Estimated by a model fitted to DFT

{"formula": "wurtzite AlN", "case": "Hf_Al substitutional defect immediately neighbouring an interstitial K atom", "xc": "ML-predicted HSE06", "neutral-state association energy [eV]": 1.41}
{"formula": "α-quartz SiO2", "case": "one I atom in place of a host O atom directly beside a single Cu interstitial", "xc": "ML-predicted HSE06", "neutral complex dissociation energy [eV]": 3.29}
{"formula": "wurtzite ZnO", "sg": "P63mc", "case": "Ga on Zn's site next to Sn on Zn's site", "xc": "estimated HSE06", "complex binding energy for total charge +1 [eV]": -0.05}
{"formula": "ZB GaAs", "case": "In_Ga-F_i complex", "xc": "ML-HSE06", "neutral-state association energy [eV]": 0.01}
{"formula": "diamond cubic Si", "sg": "Fd-3m", "case": "Al on Si's site next to Pd on Si's site", "xc": "ML-estimated HSE06", "reaction energy gain for Al_Si(-1) + Pd_Si(+2) → Al_Si–Pd_Si(+1) [eV]": 1.25}
{"formula": "polar orthorhombic HfO2", "case": "La_Hf-Na_Hf pair", "xc": "ML-HSE06", "binding energy (positive if they attract) (La_Hf(-1) + Na_Hf(-1) → La_Hf–Na_Hf(-2)) [eV]": 0.38}
{"formula": "beta-SiC", "case": "nearest-neighbor pair of interstitial N and substitutional In on the C sublattice", "xc": "ML-predicted HSE06", "remark": "shallow levels aren't counted", "+1/0 ionization level above the VBM [eV]": 0.98}
{"formula": "monoclinic ZrO2", "sg": "P21/c", "case": "first-neighbour pair formed by the S_O substitutional defect and Hf at a site normally held by Zr", "xc": "surrogate HSE06", "remark": "shallow levels aren't counted", "charge transition level (0/-1) below the conduction band minimum [eV]": 0.14}
{"formula": "α-Al2O3", "case": "nearest-neighbour pair of one Hf atom in place of a host Al atom and substitutional Ni on the Al site", "xc": "ML-estimated HSE06", "binding energy when E_F lies at the valence band's top [eV]": -0.56}
{"formula": "GaP", "case": "+1 state of mobile interstitial As, zinc-blende", "xc": "ML-estimated r2SCAN", "long-range migration barrier [eV]": 0.7}
{"formula": "SiGe, ordered as zinc blende (the real alloy is random)", "case": "interstitial Cr paired with an extra H atom between lattice sites at nearest-neighbour distance", "xc": "ML-predicted HSE06", "binding energy (positive if they attract) (Cr_i(+1) + H_i(-1) → Cr_i–H_i(0)) [eV]": 1.11}
{"formula": "wurtzite BeO", "sg": "P63mc", "case": "one Fe atom in place of a host Be atom paired with the Ga-on-Be substitution at nearest-neighbour distance", "xc": "surrogate HSE06", "reaction energy gain for Fe_Be(-2) + Ga_Be(-1) → Fe_Be–Ga_Be(-3) [eV]": -0.05}
{"formula": "InGaZnO4", "sg": "P2/m", "case": "La_Zn-V_Zn complex, an ordered alloy", "xc": "ML-estimated HSE06", "binding energy (positive if they attract) (La_Zn(+1) + v_Zn(-2) → La_Zn–v_Zn(-1)) [eV]": 1.21}
{"formula": "bulk 2H-MoS2", "case": "complex of Se substituting for S and Sn in place of one Mo atom", "xc": "surrogate HSE06", "charge-conserving binding energy for Se_S(0) + Sn_Mo(-1) → Se_S–Sn_Mo(-1) [eV]": -0.03}
{"formula": "GaSb", "sg": "F-43m", "case": "mobile interstitial Ru [+1], zinc-blende", "xc": "ML-r2SCAN", "long-range migration barrier [eV]": 0.67}
{"formula": "AlAs", "sg": "F-43m", "case": "Re migration by the interstitial mechanism, zinc-blende, charge +2", "xc": "ML-predicted r2SCAN", "kinetic barrier to long-range diffusion [eV]": 1.45}